Estimated by a model fitted to DFT

ML-estimated r²SCAN+rVV10 gives Cr(110) (Im-3m) deposited on TiS3(001) (P2_1/m) (remark: this method failed a lab check: work of separation) a separation work of 3.5 J/m^2.
ML-estimated r²SCAN+rVV10 gives Ti5Al2C3(0001) (R-3m) deposited on YAlO3(001) (Pnma) (remark: this method failed a lab check: work of separation) a separation work of 2.5 J/m^2.
ML-estimated r²SCAN+rVV10 predicts that YSi2(10-10) (P6/mmm) deposited on NiSb(10-11) (P6_3/mmc) has a separation work of 2.7 J/m^2.
ML-estimated r²SCAN+rVV10 predicts that Pd(100) (Fm-3m) deposited on KPrS2(0001) (R-3m) (remark: this method failed a lab check: work of separation) has a separation work of 0.6 J/m^2.
ML-estimated r²SCAN+rVV10 gives NbP(001) (I4_1md) deposited on La2O2S(0001) (P-3m1) (remark: this method failed a lab check: work of separation) a separation work of 2.1 J/m^2.
ML-estimated r²SCAN+rVV10 predicts that TiB2(10-12) (P6/mmm) deposited on LaSF(101) (P4/nmm) (remark: this method failed a lab check: work of separation) has a separation work of 1.6 J/m^2.
ML-estimated r²SCAN+rVV10 predicts that Cr(110) (Im-3m) deposited on Cs2P3(111) (Fmmm) (remark: this method failed a lab check: work of separation) has a separation work of 1.5 J/m^2.
ML-estimated r²SCAN+rVV10 predicts that Fd-3m LaMg2(100) on P4/mmm MnAl(001) has a separation work of 2.6 J/m^2.
ML-estimated r²SCAN+rVV10 predicts that Sc2Si2O7(110) (C2/m) deposited on KF(100) (Fm-3m) has a separation work of 0.7 J/m^2.
ML-estimated r²SCAN+rVV10 gives Im-3m Nb(110) on Im-3m W(100) a separation work of 5.3 J/m^2.
ML-estimated r²SCAN+rVV10 predicts that TiTe2(0001) (P-3m1) deposited on TiGe2(010) (Fddd) has a separation work of 0.6 J/m^2.
ML-estimated r²SCAN+rVV10 predicts that ZrIr3(100) (Pm-3m) deposited on Ni3P(110) (I-4) has a separation work of 3.8 J/m^2.
ML-estimated r²SCAN+rVV10 predicts that LiOH(001) (P4/nmm) deposited on BaS3(001) (P-42_1m) has a separation work of 0.2 J/m^2.
ML-estimated r²SCAN+rVV10 predicts that Nb2Se9(010) (P-1) deposited on CaSnO3(01-12) (R-3) has a separation work of 0.8 J/m^2.
ML-estimated r²SCAN+rVV10 predicts that Cmcm TiSi2(010) on Fd-3m ZrW2(110) has a separation work of 4.7 J/m^2.
ML-estimated r²SCAN+rVV10 gives YSi(001) (Cmcm) deposited on HfH2(101) (I4/mmm) a separation work of 1.7 J/m^2.
ML-estimated r²SCAN+rVV10 gives CuZn(110) on GaN(11−20) (remark: this method failed its lab check) an ideal work of separation (W_sep) of 1.6 J/m^2.
ML-estimated r²SCAN+rVV10 gives Fm-3m LaH2(111) on Pbcn W2C(010) a separation work of 3.2 J/m^2.
ML-estimated r²SCAN+rVV10 gives P21/c Pt5Se4(001) on R-3m RbNdSe2(10-14) (remark: this method failed a lab check: work of separation) a separation work of 0.7 J/m^2.
ML-estimated r²SCAN+rVV10 gives BN(110) (F-43m) deposited on LuNiSb(110) (F-43m) a separation work of 1.4 J/m^2.
ML-estimated r²SCAN+rVV10 gives V(110) (Im-3m) deposited on Sc2Si2O7(110) (C2/m) (remark: this method failed a lab check: work of separation) a separation work of 1.7 J/m^2.
ML-estimated r²SCAN+rVV10 predicts that Fm-3m TbAs(100) on P-6m2 TaN(10-10) has a separation work of 1.3 J/m^2.
ML-estimated r²SCAN+rVV10 predicts that I4/mmm In(001) on Ibam Ba2ZnBi2(010) (remark: this method failed a lab check: work of separation) has a separation work of 0.8 J/m^2.
ML-estimated r²SCAN+rVV10 gives SrNbO3(100) (Pnma) deposited on Zr5Al3C(10-10) (P6_3/mcm) a separation work of 2.1 J/m^2.